# Estimates from a network trained on simulations for materials that may not exist (not first-principles results)

Q: What does ML-r2SCAN+rVV10 give for monolayer GeSe on CoSi2(111)?
A: The unrelaxed work of separation W_sep is 1.22 J/m^2.

Task: estimate the ML-r2SCAN+rVV10 result for dichloroquinacridone (01-1) (space group P-1) (from the bulk band edges).
Answer: ionization potential 5.52 eV

Task: estimate the ML-r²SCAN result for a crystalline Hf3TaN4 gate electrode on SiO2 (remark: a learned potential made the glass).
Answer: unrelaxed work of separation 0.54 J/m^2

Q: What does ML-r2SCAN+rVV10 give for LaRh(010) deposited on WSe2(0001) (remark: this method failed a lab check)?
A: The W_sep is 0.79 J/m^2.